Machine-learning estimates, not calculations

At the surrogate r2SCAN+rVV10 level, a cubic Laves phase HfMo2(110)/fcc Pd(111) stack shows an ideal work of separation (W_sep) of 5.21 J m-2.
According to surrogate r2SCAN+rVV10, Pnma NiGe(011) on P-3m1 NiTe2(0001) has an ideal work of separation (W_sep) of 0.95 J m-2.
According to surrogate r2SCAN+rVV10, Pnma CsPbBr3(010) on Pm-3m TlBr(110) has an ideal work of separation (W_sep) of 0.37 J m-2.
According to surrogate r2SCAN+rVV10, a cubic LaS(100)/brownmillerite Ba2In2O5(100) stack (remark: this method failed a lab check: work of separation) has an ideal work of separation (W_sep) of 2.25 J m-2.
At the surrogate r2SCAN+rVV10 level, Pm-3m NbIr3(100) on I4/mcm SrS2(112) (remark: this method failed a lab check: work of separation) shows an ideal work of separation (W_sep) of 2.57 J m-2.
According to surrogate r2SCAN+rVV10, a hexagonal NbB2(10-11)/antifluorite Na2Te(111) stack (remark: this method failed a lab check: work of separation) has an ideal work of separation (W_sep) of 0.69 J m-2.
At the surrogate r2SCAN+rVV10 level, P63/mmc Cd(0001) on P21/m V2O5(001) (remark: this method failed a lab check: work of separation) shows an ideal work of separation (W_sep) of 0.86 J m-2.
At the surrogate r2SCAN+rVV10 level, an orthorhombic ScGe(111)/cubic YNiBi(110) stack (remark: this method failed a lab check: work of separation) shows an ideal work of separation (W_sep) of 1.89 J m-2.